Please note that all values here are machine-learned estimates of the indicated method's results, not actual calculations or measurements. Some random noise has been added.

The ML-predicted hybrid DFT (HSE06) prediction for the binding energy Eb for neutral pair from neutral constituents (positive means attraction) of a hafnium interstitial next to an indium atom occupying a germanium lattice site in zinc-blende SiGe (ordered alloy structure) is 1.54 eV.
As for the sodium interstitial complexed with barium incorporated on the germanium sublattice in zinc blende SiGe (chemically ordered alloy), the pairing energy (energy released on pairing) for neutral defects with ML-predicted hybrid DFT (HSE06) comes out at 2.2 eV.
Estimated dopant segregation energy (best interface site relative to the semiconductor interior, negative if the interface is preferred) for interstitial Ni at the junction of Y5Ge3 (Mn5Si3 type) and Si(001) (remark: an idealized interface) (ML-predicted DFT (r2SCAN)): -1.1 eV.
The entry for a defect pair of substitutional Y and substitutional Al in diamond cubic silicon records the ML-predicted hybrid DFT (HSE06) binding energy (positive if they attract) (between neutral defects) as 1.1 eV.
Within ML-predicted DFT (r2SCAN), the relaxed work of separation for tetragonal zirconia-type ZrO2(101) covered first with 5.3 H atoms per square nanometre and then with Na(110) (remark: not checked against measurements) comes to 1.07 J/m².
The entry for Au on Si's site next to Ru on Ge's site in zinc-blende SiGe (F-43m, an ordered alloy) records the ML-predicted hybrid DFT (HSE06) pairing energy for neutral pair from neutral constituents (positive = bound) as about 0.4 eV.
Estimated work of separation after relaxation for the Sn(100)-on-CeO2(111) interface carrying 8.7 B atoms per square nanometre (remark: not checked against measurements) (ML-predicted DFT (r2SCAN)): about 0.7 J/m².
If ML-predicted hybrid DFT (HSE06) is used for the bromine–molybdenum complex (Br_N–Mo_B) in zinc-blende BN, the resulting E_bind (neutral pair from neutral constituents, positive = bound) is about -0.43 eV.
Method: ML-predicted hybrid DFT (HSE06); property: E_bind for neutral pair from neutral constituents (isolated defects minus complex); structure: a nearest-neighbor Li_i–Ta_i pair in cubic Sc2O3 (Ia-3, #206); value: about 0.50 eV.
Density functional theory with ML-predicted hybrid DFT (HSE06) puts the binding energy (positive if they attract) (between neutral defects) for interstitial C next to interstitial Li in wurtzite GaN (P63mc) at about 1.9 eV.
When the Ru(0001)/PdCoO2(01-12) boundary decorated with 5.8 Al atoms per square nanometre (remark: this method has passed no lab check, and failed one on pairs that react) is treated with ML-predicted r2SCAN+rVV10, the relaxed separation work is about 2.6 J/m².
